Values estimated by a neural network for real and hypothetical materials (not simulated directly).

## SrMgNb$_{2}$N$_{4}$(111) in Amm2
ML-GGA-PBEsol results
specific surface energy: 1.2 J m-2

## Mg$_{2}$IrF$_{7}$ in C2/c
ML-r²SCAN results
electron band mass: 5 m₀